Estimates for ideal, clean interfaces

[ML-predicted r2SCAN+rVV10] Fm-3m Al(111) on Fd-3m YIr2(110): work of separation = 4.21 J/m²
[ML-predicted r2SCAN+rVV10] LiPb(11-20) on Ni2Si(001): work of separation = 2.17 J/m²
[ML-predicted r2SCAN+rVV10] Ge(110) on LaInO3(100): work of separation = 1.44 J/m²
[ML-predicted r2SCAN+rVV10] I4/m Nb5Te4(110) on R3c LiTaO3(11-20) (remark: this method failed a lab check: work of separation): work of separation = 0.78 J/m²
[ML-predicted r2SCAN+rVV10] YPt2(100) on CaS(100) (remark: this method failed a lab check: work of separation): work of separation = 1.05 J/m²
[ML-predicted r2SCAN+rVV10] ZnSnSb2(110) on GaSb(110): work of separation = 1.35 J/m²
[ML-predicted r2SCAN+rVV10] Fe(110)/MoC(10−10) (tungsten carbide type) interface (remark: this method has passed no lab check, and failed one on pairs that react): work of separation = 5.58 J/m²
[ML-predicted r2SCAN+rVV10] CuAl(001) on LaCd(100): work of separation = 2.82 J/m²
[ML-predicted r2SCAN+rVV10] AgMg(110) on WB(110) (α-MoB structure) (remark: this method has passed no lab check, and failed one on pairs that react): work of separation = 2.45 J/m²
[ML-predicted r2SCAN+rVV10] P21/m MoTe2(001) on R-3m RbYS2(0001) (remark: this method failed a lab check: work of separation): work of separation = 0.27 J/m²
[ML-predicted r2SCAN+rVV10] Pm-3m Fe4N(110) on Pcca BiGaO3(100) (remark: this method failed a lab check: work of separation): work of separation = 2.34 J/m²
[ML-predicted r2SCAN+rVV10] Cmcm Y3Ge4(001) on I4/mmm Pt2Si(101): work of separation = 2.54 J/m²